ML-HSE06 with spin–orbit coupling gives In0.4375Ga0.5625As0.75P0.25/AlAs on In0.625Al0.375As(001) (remark: this method failed a lab check) a barrier height for holes going from In0.4375Ga0.5625As0.75P0.25 to AlAs of 0.36 eV.